the GaSb/Zn₀.₅Cd₀.₅Se₀.₆₈₇₅Te₀.₃₁₂₅ interface, strained to InP (001) was studied in ML-HSE06 + spin-orbit coupling (remark: this method failed a lab check), where its conduction band offset ΔEc (positive if lower in GaSb) equals -0.52 eV.

the Ge₁₋ₓSnₓ (x = 0.125)/Si₁₋ₓGeₓ (x = 0.1875) interface, strained to Si₀.₅₆₂₅Ge₀.₄₃₇₅ (001) was studied in ML-HSE06 + spin-orbit coupling (remark: this method failed a lab check), where its conduction band offset ΔEc (positive if lower in Ge₀.₈₇₅Sn₀.₁₂₅) equals -0.37 eV.

Within ML-HSE06 + spin-orbit coupling, the In₀.₅₆₂₅Ga₀.₄₃₇₅As₀.₃₁₂₅P₀.₆₈₇₅/In₀.₃₁₂₅Al₀.₆₈₇₅As₀.₉₃₇₅Sb₀.₀₆₂₅ interface, strained to GaSb (110) (remark: this method failed a lab check) is found to have a conduction band offset ΔEc (positive if lower in In₀.₅₆₂₅Ga₀.₄₃₇₅As₀.₃₁₂₅P₀.₆₈₇₅) of 0.48 eV.

the MgTe/CdₓMg₁₋ₓTe (x = 0.9375) interface, strained to CdTe (001) was studied in ML-HSE06 + spin-orbit coupling (remark: this method failed a lab check), where its conduction band offset ΔEc (positive if lower in MgTe) equals -0.98 eV.

the InP/MgSe₁₋ₓTeₓ (x = 0.375) interface, strained to GaSb (001) was studied in ML-HSE06 + spin-orbit coupling (remark: this method failed a lab check), where its conduction band offset ΔEc (positive if lower in InP) equals 1.06 eV.

the InₓAl₁₋ₓAs (x = 0.4375)/InₓGa₁₋ₓP (x = 0.9375) interface, strained to Al₀.₁₂₅Ga₀.₈₇₅P (110) was studied in ML-HSE06 + spin-orbit coupling (remark: this method failed a lab check), where its conduction band offset ΔEc (positive if lower in In₀.₄₃₇₅Al₀.₅₆₂₅As) equals -0.05 eV.

Within ML-HSE06 + spin-orbit coupling, the InₓGa₁₋ₓAs (x = 0.3125)/AlₓGa₁₋ₓAs (x = 0.125) interface, strained to InP (001) (remark: this method failed a lab check) is found to have a conduction band offset ΔEc (positive if lower in In₀.₃₁₂₅Ga₀.₆₈₇₅As) of 0.29 eV.

the GaN/InₓAl₁₋ₓN (x = 0.0625) interface, strained to ZnO (0001) was studied in ML-HSE06 + spin-orbit coupling (remark: this method failed a lab check), where its conduction band offset ΔEc (positive if lower in GaN) equals 0.98 eV.

the InₓGa₁₋ₓN (x = 0.25)/AlₓGa₁₋ₓN (x = 0.1875) interface, strained to ZnO (0001) was studied in ML-HSE06 + spin-orbit coupling (remark: this method failed a lab check), where its conduction band offset ΔEc (positive if lower in In₀.₂₅Ga₀.₇₅N) equals 0.81 eV.

the In₀.₃₇₅Ga₀.₆₂₅As₀.₁₂₅Sb₀.₈₇₅/In₀.₈₇₅Al₀.₁₂₅As₀.₃₇₅Sb₀.₆₂₅ interface, strained to AlAs₀.₂₅Sb₀.₇₅ (001) was studied in ML-HSE06 + spin-orbit coupling (remark: this method failed a lab check), where its conduction band offset ΔEc (positive if lower in In₀.₃₇₅Ga₀.₆₂₅As₀.₁₂₅Sb₀.₈₇₅) equals -0.18 eV.

Within ML-HSE06 + spin-orbit coupling, the InₓGa₁₋ₓAs (x = 0.4375)/InₓGa₁₋ₓP (x = 0.3125) interface, strained to AlP₀.₇₅Sb₀.₂₅ (001) (remark: this method failed a lab check) is found to have a conduction band offset ΔEc (positive if lower in In₀.₄₃₇₅Ga₀.₅₆₂₅As) of 0.59 eV.

Within ML-HSE06 + spin-orbit coupling, the Al₀.₄₃₇₅Ga₀.₅₆₂₅As₀.₃₇₅P₀.₆₂₅/Zn₀.₃₇₅Cd₀.₀₆₂₅Mg₀.₅₆₂₅S₀.₇₅Se₀.₁₂₅Te₀.₁₂₅ interface, strained to GaAs (110) (remark: this method failed a lab check) is found to have a conduction band offset ΔEc (positive if lower in Al₀.₄₃₇₅Ga₀.₅₆₂₅As₀.₃₇₅P₀.₆₂₅) of -0.07 eV.

Within ML-HSE06 + spin-orbit coupling, the GaAs/AlₓGa₁₋ₓP (x = 0.5) interface, strained to InP (001) (remark: this method failed a lab check) is found to have a conduction band offset ΔEc (positive if lower in GaAs) of 0.14 eV.

Within ML-HSE06 + spin-orbit coupling, the InₓGa₁₋ₓAs (x = 0.125)/InₓAl₁₋ₓP (x = 0.1875) interface, strained to GaAs (001) (remark: this method failed a lab check) is found to have a conduction band offset ΔEc (positive if lower in In₀.₁₂₅Ga₀.₈₇₅As) of 0.02 eV.

Within ML-HSE06 + spin-orbit coupling, the InₓGa₁₋ₓAs (x = 0.3125)/InₓAl₁₋ₓAs (x = 0.25) interface, strained to GaAs (001) (remark: this method failed a lab check) is found to have a conduction band offset ΔEc (positive if lower in In₀.₃₁₂₅Ga₀.₆₈₇₅As) of 0.48 eV.

Within ML-HSE06 + spin-orbit coupling, the In₀.₂₅Ga₀.₇₅As₀.₀₆₂₅Sb₀.₉₃₇₅/AlₓGa₁₋ₓSb (x = 0.5) interface, strained to GaSb (001) (remark: this method failed a lab check) is found to have a conduction band offset ΔEc (positive if lower in In₀.₂₅Ga₀.₇₅As₀.₀₆₂₅Sb₀.₉₃₇₅) of 0.57 eV.